1. Y$_{6}$MnSe$_{2}$S$_{3}$ (No. 12): ML-DFT (r2SCAN) plasma frequency 2.27 eV
2. indium ruthenium germanide InRu$_{4}$Ge$_{6}$ (No. 121): ML-DFT (r2SCAN) plasma frequency 1.78 eV
3. intermetallic TiRhIr$_{4}$ (No. 65): ML-DFT (r2SCAN) plasma frequency 5.50 eV
4. CaMgNi$_{2}$Sb$_{8}$Pd$_{2}$ (No. 139): ML-DFT (r2SCAN) plasma frequency 3.79 eV
5. Hf$_{3}$As$_{2}$Se (No. 164): ML-DFT (r2SCAN) unscreened plasma frequency ω$_{p}$ from the r²SCAN functional 4.97 eV
6. Ti6Mn4Fe3Cu2Sn3 (Cmmm): ML-DFT (r2SCAN) plasma frequency 2.68 eV
7. Ta5TiZnRu5Rh2 (P4/mmm): ML-DFT (r2SCAN) plasma frequency 3.62 eV
8. calcium aluminum indium germanide Ca$_{24}$AlIn$_{7}$Ge$_{8}$ (No. 107): ML-r2SCAN+rVV10 plasma frequency 1.42 eV
9. intermetallic Ba$_{2}$Zr$_{2}$Sn$_{5}$ (No. 123): ML-DFT (r2SCAN) plasma frequency 3.20 eV
10. hafnium nickel silicide HfNiSi$_{3}$ (No. 65): ML-r2SCAN, from the Fermi surface average plasma frequency 3.53 eV
11. Ru8Si7As (Pm-3m): ML-DFT (r2SCAN) plasma frequency 5.58 eV
12. intermetallic IrAl$_{3}$ (No. 139): ML-DFT (r2SCAN) plasma frequency 3.81 eV